Estimates from a network trained on simulations for materials that may not exist (not first-principles results)

[ML-r2SCAN] La-Y-Sc-Pd compound LaYScPd (R-3m): ρ_calc = 5.7 g/cm^3